{"compound": "Al0.375Ga0.625As0.4375P0.5625/In0.0625Al0.9375As0.5P0.5 heterojunction on a (001) GaAs substrate", "method": "ML-HSE06+SOC", "remark": "this method failed a lab check", "barrier height for electrons going from Al0.375Ga0.625As0.4375P0.5625 to In0.0625Al0.9375As0.5P0.5 [eV]": -0.21}
{"compound": "In0.25Ga0.75N/Al0.875Ga0.125N heterojunction on a (0001) Al0.625Ga0.375N substrate", "method": "ML-HSE06+SOC", "remark": "this method failed a lab check", "barrier height for electrons going from In0.25Ga0.75N to Al0.875Ga0.125N [eV]": 1.72}
{"compound": "Si0.1875Ge0.8125/Si0.125Ge0.875 heterojunction on a (110) GaAs substrate", "method": "ML-HSE06+SOC", "remark": "this method failed a lab check", "barrier height for electrons going from Si0.1875Ge0.8125 to Si0.125Ge0.875 [eV]": 0.00}
{"compound": "InP0.8125Sb0.1875/GaAs heterojunction on a (001) In0.25Al0.75As substrate", "method": "ML-HSE06+SOC", "remark": "this method failed a lab check", "barrier height for electrons going from InP0.8125Sb0.1875 to GaAs [eV]": 0.11}
{"compound": "GaAs/In0.375Al0.5Ga0.125As heterojunction on a (001) GaAs substrate", "method": "ML-HSE06+SOC", "remark": "this method failed a lab check", "barrier height for electrons going from GaAs to In0.375Al0.5Ga0.125As [eV]": 0.14}
{"compound": "In0.375Al0.3125Ga0.3125P/In0.1875Al0.25Ga0.5625As heterojunction on a (110) Ge substrate", "method": "ML-HSE06+SOC", "remark": "this method failed a lab check", "barrier height for electrons going from In0.375Al0.3125Ga0.3125P to In0.1875Al0.25Ga0.5625As [eV]": -0.14}
{"compound": "Al0.0625Ga0.9375As0.875P0.125/Ge heterojunction on a (001) InP substrate", "method": "ML-HSE06+SOC", "remark": "this method failed a lab check", "barrier height for electrons going from Al0.0625Ga0.9375As0.875P0.125 to Ge [eV]": -0.17}
{"compound": "In0.3125Ga0.6875As0.875Sb0.125/MgSe on ZnSe0.0625Te0.9375(001)", "method": "ML-HSE06+SOC", "remark": "this method failed a lab check", "barrier height for electrons going from In0.3125Ga0.6875As0.875Sb0.125 to MgSe [eV]": 1.13}
{"compound": "Hg0.0625Cd0.9375S/In0.1875Al0.8125As0.8125Sb0.1875 heterojunction on a (001) InP substrate", "method": "ML-HSE06+SOC", "remark": "this method failed a lab check", "barrier height for electrons going from Hg0.0625Cd0.9375S to In0.1875Al0.8125As0.8125Sb0.1875 [eV]": 1.01}
{"compound": "In0.6875Ga0.3125P/In0.625Al0.375P heterojunction on a (110) GaAs substrate", "method": "ML-HSE06+SOC", "remark": "this method failed a lab check", "barrier height for electrons going from In0.6875Ga0.3125P to In0.625Al0.375P [eV]": 0.17}
{"compound": "Zn0.0625Cd0.9375S0.0625Te0.9375/Hg0.5Zn0.0625Cd0.4375Te heterojunction on a (001) Hg0.5625Cd0.4375Te substrate", "method": "ML-HSE06+SOC", "remark": "this method failed a lab check", "barrier height for electrons going from Zn0.0625Cd0.9375S0.0625Te0.9375 to Hg0.5Zn0.0625Cd0.4375Te [eV]": -0.50}
{"compound": "In0.3125Ga0.6875As/In0.9375Ga0.0625P heterojunction on a (001) GaAs0.875Sb0.125 substrate", "method": "ML-HSE06+SOC", "remark": "this method failed a lab check", "barrier height for electrons going from In0.3125Ga0.6875As to In0.9375Ga0.0625P [eV]": 0.17}
{"compound": "Si0.90625Ge0.09375/Si0.90625Sn0.09375 heterojunction on a (110) Si0.875Ge0.125 substrate", "method": "ML-HSE06+SOC", "remark": "this method failed a lab check", "barrier height for electrons going from Si0.90625Ge0.09375 to Si0.90625Sn0.09375 [eV]": -0.15}
{"compound": "In0.5Al0.1875Ga0.3125As/Cd0.625Mg0.375Se heterojunction on a (001) Zn0.875Cd0.125Se substrate", "method": "ML-HSE06+SOC", "remark": "this method failed a lab check", "barrier height for electrons going from In0.5Al0.1875Ga0.3125As to Cd0.625Mg0.375Se [eV]": -0.02}
{"compound": "In0.875Ga0.125As/In0.625Al0.375As0.75P0.25 heterojunction on a (001) In0.375Al0.625As substrate", "method": "ML-HSE06+SOC", "remark": "this method failed a lab check", "barrier height for electrons going from In0.875Ga0.125As to In0.625Al0.375As0.75P0.25 [eV]": 0.63}
{"compound": "GaAs0.5Sb0.5/Zn0.625Cd0.375Se heterojunction on a (110) InP substrate", "method": "ML-HSE06+SOC", "remark": "this method failed a lab check", "barrier height for electrons going from GaAs0.5Sb0.5 to Zn0.625Cd0.375Se [eV]": -0.24}